# Neural-network predictions for materials that may not exist

ML-r²SCAN+rVV10 run on BiZnO2F (space group P4mm) (remark: without LO-TO splitting) finished: highest-frequency Γ mode without LO–TO splitting = 566 cm-1
ML-r2SCAN run on tetragonal ScTa9Ge9Ru6 (space group No. 123) (remark: without LO-TO splitting) finished: highest-frequency Γ mode without LO–TO splitting = 279 cm-1
ML-PBE0 run on rhombohedral Ti2Sn2B4Te5O5 (space group No. 148) (remark: without LO-TO splitting) finished: highest-frequency Γ mode without LO–TO splitting = 1338 cm-1
ML-r²SCANh run on orthorhombic Pb2MnS4 (space group No. 55) (remark: without LO-TO splitting) finished: highest-frequency Γ mode without LO–TO splitting = 312 cm-1
ML-r²SCAN+rVV10 run on orthorhombic Ba2AlAsSe5 (space group No. 36) (remark: without LO-TO splitting) finished: highest-frequency Γ mode without LO–TO splitting = 408 cm-1
ML-r2SCAN run on cubic Nb3Ni3C (space group No. 227) (remark: without LO-TO splitting) finished: highest-frequency Γ mode without LO–TO splitting = 669 cm-1
ML-r²SCAN0 run on tetragonal Sr3Ti2O7 (space group No. 139) (remark: without LO-TO splitting) finished: highest-frequency Γ mode without LO–TO splitting = 702 cm-1
ML-r2SCAN run on orthorhombic tribasic sodium phosphate (space group No. 36) (remark: without LO-TO splitting) finished: highest-frequency Γ mode without LO–TO splitting = 1083 cm-1
ML-r2SCAN run on Ag3HgVO4 (space group R3m) (remark: without LO-TO splitting) finished: highest-frequency Γ mode without LO–TO splitting = 829 cm-1
ML-r2SCAN run on orthorhombic TmScO3 (space group No. 62) (remark: without LO-TO splitting) finished: highest-frequency Γ mode without LO–TO splitting = 674 cm-1
ML-r²SCAN+U run on rhombohedral CaMnPt2Se3O3 (space group No. 148) (remark: without LO-TO splitting) finished: highest-frequency Γ mode without LO–TO splitting = 554 cm-1
ML-r2SCAN run on tetragonal BaMnAsF (space group No. 129) (remark: without LO-TO splitting) finished: highest-frequency Γ mode without LO–TO splitting = 270 cm-1